According to ML-r2SCAN+rVV10 with HSE06 band edges, Y at the W position in W3Te2Se4 [P-6m2] (growth conditions most conducive to defect formation) (remark: further charges may be stable) has a formation energy E_f of the defect with charge +1 for a Fermi level at the top of the valence band of 2.86 eV. According to ML-r2SCAN meta-GGA, monoclinic thulium oxide has a D_calc of 9.7 g/cm³. According to ML-r2SCAN+rVV10 shifted to the HSE06 gap, CsFrCl6 [P2/m] has an Abbe number of 12.2. According to ML-r2SCAN meta-GGA, SrPt2 [Fd-3m] has an imaginary part of the dielectric constant due to interband transitions at 1.25 eV of 25.7. According to ML-r2SCAN meta-GGA, DyCu4AgW3O13 [I41/acd] has an elastic stiffness constant C66 of 40.6 GPa. At the ML-r2SCAN meta-GGA level, Yb4Si3Ge [Pm-3m] shows a root mean square (RMS) electron velocity on the Fermi surface of 2.59 ×10⁵ m/s. At the ML-r2SCAN meta-GGA level, SrSi2Bi2O8 [Pnma] shows a vibrational Helmholtz energy A_vib at 50 K of 73.2 meV atom⁻¹. According to ML-r2SCAN meta-GGA, Au2HfTe2S [C2/m] (at a temperature of 300 K) has a four-phonon percentage of the total scattering rate of heat-carrying phonons of 14.2.